Surrogate-model predictions

estimated r2SCAN+rVV10 gives cubic LiBr (100) deposited on monoclinic Zn2V2O7 (021) an ideal work of separation (W_sep) of 0.38 J/m2. estimated r2SCAN+rVV10 predicts that cubic Ir (110) deposited on monoclinic PbTi3O7 (101) (remark: this method failed a lab check: work of separation) has an ideal work of separation (W_sep) of 1.28 J/m2. estimated r2SCAN+rVV10 gives cubic TiRu (110) deposited on cubic TiW (111) [bcc (111)] an ideal work of separation (W_sep) of 4.35 J/m2. estimated r2SCAN+rVV10 gives fcc Ni (100) deposited on spinel ZnAl2S4 (100) (remark: this method failed a lab check: work of separation) an ideal work of separation (W_sep) of 2.58 J/m2. estimated r2SCAN+rVV10 gives Cmc21 Si2N2O(110) on Pnma SnS(100) an ideal work of separation (W_sep) of 0.8 J/m2. estimated r2SCAN+rVV10 predicts that the B-terminated HfB2 (0001) (aluminium diboride structure)/Li (110) interface (remark: this method has passed no lab check, and failed one on pairs that react) has a separation work of 4.31 J/m2. estimated r2SCAN+rVV10 gives Cmcm ScSi(111) on Pnma GaO2H(100) (remark: this method failed a lab check: work of separation) an ideal work of separation (W_sep) of 0.83 J/m2. estimated r2SCAN+rVV10 predicts that orthorhombic Nb2C (100) deposited on orthorhombic MgSiN2 (120) (remark: this method failed a lab check: work of separation) has an ideal work of separation (W_sep) of 3.66 J/m2. estimated r2SCAN+rVV10 gives Sc(0001) on ZrSi(111) (FeB structure) (remark: this method has passed no lab check, and failed one on pairs that react) a separation work of 3.03 J/m2. estimated r2SCAN+rVV10 predicts that Fm-3m BaO(100) on P63/mmc MoSe2(0001) has an ideal work of separation (W_sep) of 0.4 J/m2. estimated r2SCAN+rVV10 gives tetragonal TaTe4 (110) deposited on tetragonal Bi2O2Se (101) (remark: this method failed a lab check: work of separation) an ideal work of separation (W_sep) of 0.25 J/m2. estimated r2SCAN+rVV10 predicts that tetragonal HfSiS (001) deposited on orthorhombic PdSi (011) has an ideal work of separation (W_sep) of 0.68 J/m2. estimated r2SCAN+rVV10 gives the Al2SiO5 (001) (andalusite structure)/Ir (111) interface (remark: this method failed a lab check: a work of adhesion's change between two substrates) a separation work of 1.11 J/m2. estimated r2SCAN+rVV10 gives bcc Li (110) deposited on tetragonal Cr5B3 (101) an ideal work of separation (W_sep) of 2.67 J/m2. estimated r2SCAN+rVV10 gives Fm-3m ScAs(100) on Fm-3m ErSb(100) an ideal work of separation (W_sep) of 0.87 J/m2. estimated r2SCAN+rVV10 predicts that tetragonal HfSiS (001) deposited on C15 ScNi2 (100) has an ideal work of separation (W_sep) of 2.1 J/m2. estimated r2SCAN+rVV10 predicts that Pm-3m ZrRu(100) on P-3m1 Co2AlSi2(0001) has an ideal work of separation (W_sep) of 4.97 J/m2. estimated r2SCAN+rVV10 gives orthorhombic ScGe (010) deposited on orthorhombic RuB2 (100) an ideal work of separation (W_sep) of 2.63 J/m2. estimated r2SCAN+rVV10 predicts that P63/mmc Pt2B(0001) on R3m GeTe(11-20) (remark: this method failed a lab check: work of separation) has an ideal work of separation (W_sep) of 1.76 J/m2. estimated r2SCAN+rVV10 gives body-centered tetragonal In (001) deposited on cubic ScB12 (100) an ideal work of separation (W_sep) of 1.88 J/m2. estimated r2SCAN+rVV10 gives bcc Mo (111) deposited on CsCl-type TlCl (100) (remark: this method failed a lab check: work of separation) an ideal work of separation (W_sep) of 1.17 J/m2. estimated r2SCAN+rVV10 predicts that trigonal Ge2Sb2Te5 (0001) deposited on trigonal GeO2 (10-10) has an ideal work of separation (W_sep) of 0.61 J/m2. estimated r2SCAN+rVV10 predicts that TaN (10-11) (P-62m) deposited on orthorhombic ScGe2 (010) has an ideal work of separation (W_sep) of 2.74 J/m2. estimated r2SCAN+rVV10 predicts that the Si-terminated RuSi (111) (caesium chloride structure)/Mo (110) interface (remark: this method has passed no lab check, and failed one on pairs that react) has a separation work of 4.26 J/m2. estimated r2SCAN+rVV10 gives tetragonal Sn (101) deposited on β-TeO3 (10-11) (remark: this method failed a lab check: work of separation) an ideal work of separation (W_sep) of 2.86 J/m2. estimated r2SCAN+rVV10 predicts that the N-terminated Ta2N (0001) (ε-Fe2N structure)/Na (110) interface (remark: this method has passed no lab check, and failed one on pairs that react) has a separation work of 1.41 J/m2. estimated r2SCAN+rVV10 predicts that the Zr-terminated CaZrO3 (010) (orthorhombic perovskite structure)/Hf (0001) interface (remark: this method failed a lab check: a work of adhesion's change between two substrates) has a separation work of 2.18 J/m2. estimated r2SCAN+rVV10 predicts that cubic GaAs (110) deposited on orthorhombic SrZrO3 (010) has an ideal work of separation (W_sep) of 0.88 J/m2. estimated r2SCAN+rVV10 gives bcc Mo (110) deposited on trigonal Ti3O (0001) an ideal work of separation (W_sep) of 5.58 J/m2. estimated r2SCAN+rVV10 predicts that rhombohedral RbDyO2 (0001) deposited on monoclinic Gd3BiO3 (20-1) has an ideal work of separation (W_sep) of 0.66 J/m2. estimated r2SCAN+rVV10 predicts that Fm-3m Rb2O(111) on Pnma CaSnO3(010) has an ideal work of separation (W_sep) of 0.7 J/m2. estimated r2SCAN+rVV10 gives orthorhombic ZrPtGe (100) deposited on cubic LaPt2 (111) an ideal work of separation (W_sep) of 3.05 J/m2.